According to ML-r2SCAN, TiAu$_{4}$ in Immm, #71 has an E$_{form}$ of -0.3 eV/atom.
At the ML-r2SCAN+rVV10 level, Fm-3m PbS(110) on P42/mnm MnO2(100) (remark: this method failed a lab check) shows a work of separation (WoS) of 0.9 J m⁻².
According to ML-r2SCAN+rVV10 with HSE06 band edges, a monoclinic NbSe$_{3}$(001) contact to polar orthorhombic ZrO$_{2}$(210) (remark: this method failed a lab check) has an n-type SBH of 2.7 eV.
According to ML-r2SCAN, Ta8Ti2GeC in P21/m has a resistivity ρ at 300 K of 115 μΩ-cm.
According to ML-r2SCAN, Sr$_{4}$MgAl$_{2}$Si$_{3}$O$_{14}$ in P1, #1 has an ε$_{s}$ of 8.
At the ML-r2SCAN+rVV10 level, amorphous Al12Se29S32Te27 (remark: a learned potential made the glass) shows a dens. of 4.1 g/cc.
According to ML-HSE06, indium substituting for cadmium in Cu$_{2}$CdSiSe$_{4}$ in Pmn2$_{1}$, #31 (remark: further charges may be stable) has an ε(0/1-) − E$_{v}$ of 1.5 eV.
According to ML-r2SCAN, amorphous Ti50Al50 oxide (remark: a learned potential made the glass) has a static dielectric constant ε$_{0}$ of 17.
At the ML-r2SCAN+rVV10 level, P-3m1 MgI2(0001) on F-43m AlAs(100) (remark: this method failed a lab check) shows a work of separation (WoS) of 0.2 J m⁻².
At the ML-r2SCAN+rVV10 with HSE06 band edges level, the Mo(110)/wurtzite-type AlN(10$\bar{1}$0) interface shows an n-type SBH of 2.8 eV.
According to ML-r2SCAN+rVV10, the Cr(110)/rock salt-type ZrN(110) interface (remark: this method failed a lab check) has an interfacial cleavage energy of 3.6 J m⁻².
According to ML-r2SCAN, CaCoAgSbF$_{3}$ in Cc, #9 has an effective mass of electrons of 1.0 mₑ.
According to ML-r2SCAN+rVV10 with HSE06 band edges, Pnma SrZrO3(001) on Fm-3m CaF2(110) has a hole barrier from the film into the substrate of 3.0 eV.
According to ML-r2SCAN+rVV10 with HSE06 band edges, magnesium substituting for bismuth in Ca$_{2}$Bi$_{2}$Se$_{5}$ in P$\bar{3}$m1, #164 (remark: further charges may be stable) has an ε(1+/0) − E$_{v}$ of 0.0 eV.
At the ML-r2SCAN+U level, ZnReAsO$_{6}$ in P4$_{2}$nm, #102 shows a rigidity modulus of 93 GPa.
At the ML-r2SCAN level, AuV on amorphous HfSiO4 (remark: a learned potential made the glass) shows an ideal work of separation with unrelaxed surfaces of 0.7 J m⁻².